Please note that all values here are machine-learned estimates of the indicated method's results, not actual calculations or measurements. Some random noise has been added.

For the binding energy of the nearest-neighbour pair of Ga at a site normally held by Si and an interstitial Sc atom in SiGe (F-43m) (remark: all defects neutral), ML-estimated HSE06 yields about 1.9 eV.
Our ML-estimated r2SCAN+rVV10 estimate of the relaxed adhesion energy (work per area to split the interface, minimized over which surface keeps the impurity) for CuAu(101) on Ni2Si(210) (Co2Si structure) with O at 0.39 monolayer coverage where the two meet (remark: this method has passed no lab check, and failed one on pairs that react) is 1.4 J/m2.
If you need the neutral-pair binding energy for a single O vacancy next to Pt occupying one Sr site in SrTiO3, ML-estimated HSE06 gives 1.93 eV.
In the case of the Cr(110)/rock salt-type MgO(110) boundary decorated with 2.7e14 Mn atoms per square centimetre (remark: not checked against measurements), the relaxed separation energy per unit area from ML-estimated r2SCAN is 2.75 J/m2.
At the ML-estimated HSE06 level, the interstitial detachment energy (cost of moving the added interstitial far from the cluster, all species neutral) for the O_i defect trapped by a vacancy decorated with three Te on adjacent substitutional sites in Si (Fd-3m) is 1.0 eV.
We consider a film of Ag(111) on Ta-ended TaB2(0001) (aluminium diboride structure) with 8.7 atoms of F per square nanometre at the interface (remark: not checked against measurements), for which the ML-estimated r2SCAN work of separation is about 0.5 J/m2.
The film-substrate work of separation (including relaxation, with the impurity remaining on the surface where it is more stable) that ML-estimated r2SCAN+rVV10 assigns to a film of Ca(111) on bixbyite-type Sc2O3(110) with Cl at 1.64 monolayer coverage at the interface (remark: this method failed a lab check: a work of adhesion's change between two substrates) is 1.2 J/m².
At the ML-estimated HSE06 level, the binding energy (separated minus paired, all defects neutral) for the H interstitial next to an interstitial Nb atom in SiGe, ordered as zinc blende (the real alloy is random) is 1.53 eV.
Note that the ML-estimated r2SCAN segregation energy for the LaZn4/Si(001) heterointerface hosting a single Be atom replacing Si (remark: an idealized interface) is -1.7 eV.
This section concerns a complex of S occupying one Se site and Be occupying one Mo site at nearest-neighbour separation in monolayer MoSe2, whose binding energy (neutral pair relative to its separate neutral parts, positive if bound) in ML-estimated HSE06 is 0.7 eV.
Density functional theory with ML-estimated r2SCAN puts the impurity-modified work of separation for W(110) on TiC(001) (rock salt structure) with a sheet density of 9.5e14 N atoms per cm² between them (remark: not checked against measurements) at about 1.82 J/m2.
Result for substitutional Al on the B site and Sb substituting for N side by side in BN (F-43m), ML-estimated HSE06 level, complex binding energy (sum of the two neutral formation energies minus that of the neutral pair): -0.4 eV.
In the ML-estimated r2SCAN+rVV10 description of Al3Sc(111) deposited over H at 5.7 atoms per nm² on Al-ended Ta2AlC(0001) (211 MAX structure) (remark: this method has passed no lab check, and failed one on pairs that react), the work of separation is 1.75 J/m2.
